VAgBr3F3 (space group R3m) by ML-DFT (r2SCAN) → m_h 1.45 m_e
triclinic FrKH₂Cl₄ (space group #2) by ML-r2SCAN+rVV10 → m_h 4.4 m_e
monoclinic Sc₆Ge₃Se₅S₁₀ (space group #9) by ML-r2SCAN+rVV10 → m_h 1.40 m_e
Na2YTcPN3 (space group P1) by ML-DFT (r2SCAN) → m_h 1.82 m_e
monoclinic Rb₂MgCrO₆ (space group #14) by ML-hybrid DFT (HSE06) → m_h 11.4 m_e
orthorhombic BaDy₂CoO₅ (space group #62) by ML-r2SCAN+U → m_h 19.2 m_e
orthorhombic GaOF (space group #62) by ML-r2SCAN, averaged at 300 K, over all directions → average effective mass of holes 2.92 m_e
orthorhombic Bi(CO₃)F (space group #38) by ML-DFT (r2SCAN) → m_h 1.87 m_e
orthorhombic ordered Rb₀.₈K₀.₂Cl (space group #71) by ML-r2SCAN+rVV10 → m_h 3.8 m_e
trigonal FrBiMnCl₆ (space group #156) by ML-r2SCAN+U+rVV10 → m_h 11.1 m_e
Zr2Co3Cl2F13 (space group P63/m) by ML-r2SCAN, averaged at 300 K, over all directions → average effective mass of holes 22.2 m_e
orthorhombic Nb₂Sn₃O₉ (space group #60) by ML-r2SCAN+rVV10 → m_h 1.91 m_e
monoclinic La₃PO₃ (space group #12) by ML-DFT (r2SCAN) → m_h 0.76 m_e
trigonal CaSrZn₂O₂Se₂ (space group #156) by ML-DFT (r2SCAN) → m_h 0.97 m_e
triclinic C₂₉H₂₉NO₈Se₂ (space group #1) by ML-r2SCAN+rVV10 → m_h 13.9 m_e
inverse spinel nickel indium sulfide (space group #74) by ML-DFT (r2SCAN) → m_h 0.97 m_e
NaMn6O8(PO4) (space group Fdd2) by ML-r2SCAN+U → m_h 5.6 m_e
orthorhombic K₃ScSi₃O₉ (space group #31) by ML-DFT (r2SCAN) → m_h 8.4 m_e
trigonal Zn₄CoS₅ (space group #145) by ML-DFT (r2SCAN) → m_h 2.57 m_e
orthorhombic stannous chloride (space group #19) by ML-r2SCAN+rVV10 → m_h 1.73 m_e
orthorhombic CaMnAlO₄ (space group #62) by ML-r2SCAN+U → m_h 2.88 m_e
Mn2Al2Cr2Si2O13 (space group P-43m) by ML-r2SCAN+U → m_h 10.2 m_e
monoclinic Na₂CuO₂ (space group #12) by ML-DFT (r2SCAN) → m_h 5.7 m_e
triclinic C₁₃F₁₁Br₃O₂Os (space group #2) by ML-r2SCAN+rVV10 → m_h 13.1 m_e
monoclinic CaGe₂VO₇ (space group #5) by ML-r2SCAN+U → m_h 11.8 m_e
defect chalcopyrite magnesium gallium selenide by ML-r2SCAN+rVV10 → m_h 1.13 m_e
orthorhombic magnesium silicon nitride (space group #33) by ML-r2SCAN, averaged at 300 K, over all directions → average effective mass of holes 1.61 m_e
monoclinic C₁₀H₂₂Cl₄Na₂N₂ (space group #14) by ML-r2SCAN+rVV10 → m_h 7.9 m_e
tetragonal SrCa₂V₂O₈ (space group #110) by ML-DFT (r2SCAN) → m_h 6.1 m_e
monoclinic lanthanum niobate (space group #13) by ML-DFT (r2SCAN) → m_h 2.26 m_e
monoclinic C₁₀H₄F₂I₂N₂ (space group #15) by ML-r2SCAN+rVV10 → m_h 3.8 m_e
tetragonal K₂RbCa₆Nb₉O₃₀ (space group #123) by ML-DFT (r2SCAN) → m_h 3.6 m_e